Estimates for ideal, clean interfaces

TiRe(111)/Y5Ge3(0001) | ML-r2SCAN+rVV10 | work of separation W_sep: 3.45 J/m²
P21/c MoO2(10-1) on P63/mmc Hf2S(0001) | ML-r2SCAN+rVV10 | work of separation W_sep: 4.55 J/m²
Pt2Si(112)/SnO2(110) | ML-r2SCAN+rVV10 (remark: this method failed a lab check: work of separation) | work of separation W_sep: 1.54 J/m²
Ir(001) deposited on Ti-terminated Ti2SC(0001) (211 MAX type) | ML-r2SCAN+rVV10 (remark: this method has passed no lab check, and failed one on pairs that react) | work of separation W_sep: 6.68 J/m²